According to ML-r²SCAN+U and HSE06, KMn₂P₃O₁₂ (space group R3̄) has a total (electronic + ionic) dielectric constant of 9.2.
At the ML-r²SCAN+rVV10 level, a-Ga₂O₃-In₂O₃-ZrO₂ (molar ratio 39.8:37.2:23) (remark: a learned potential made the glass) shows a modulus of elasticity in tension of 114 GPa.
At the ML-r²SCAN+rVV10 level, Nb₂CS₂/HfSe₂ monolayer shows an unrelaxed interfacial cleavage energy of 0.28 J/m2.
At the ML-HSE level, Mg8Si5Ag8Po15 (space group Pm-3m) shows a predicted bandgap of 0.20 eV.
At the ML-r²SCAN+rVV10 level, LiAg7Ga8O16 (space group C2/m) shows a formation energy of -1.53 eV per atom.
According to ML-r²SCAN with HSE06 band edges, a missing Ta atom in Ta₂Ba₄TeO₁₂ (space group R3m) (remark: further charges may be stable) has a (+/0) thermodynamic transition level above the valence band edge of 0.75 eV.
At the ML-r²SCAN and r²SCAN+rVV10 level, ScAgBaTe₃ (space group P2₁/m) shows a high-frequency dielectric constant of 8.6.
According to ML-HSE, Al₂₂Zn₇O₄₀ (space group P1) has a predicted bandgap of 5.64 eV.
At the ML-r²SCAN+rVV10 with HSE06 band edges level, Y(101̄0)/WSSe monolayer (S side down) (remark: this method failed a lab check) shows a φBn of 0.76 eV.
At the ML-r²SCAN+U level, Li4Y3VO8 (space group C2) shows a compression modulus of 106 GPa.
At the ML-RPBE level, a (112̄1)-oriented surface of Be₂Fe₆B (space group P6̄2m) shows a C adsorption energy (RPBE) of 1.39 eV.
According to ML-r²SCAN+U, Sn₃Mn₄GeO₁₆ (space group Pnnm) has a mh* of 2.48 mₑ.
At the ML-r²SCAN level, a (201)-oriented surface of CrDyB₄ (space group Pbam) shows a surface energy of 2.70 J/m2.
According to ML-r²SCAN with HSE06 band edges, a Hf₃Si₂/3C-SiC(001) Schottky junction (remark: this method failed a lab check) has a φBn of 0.41 eV.
At the ML-r²SCAN level, Gd2VS (space group R-3m) shows a compression modulus of 65 GPa.
At the ML-HSE level, FeGeS2 (space group Pmn21) shows a predicted bandgap of 1.39 eV.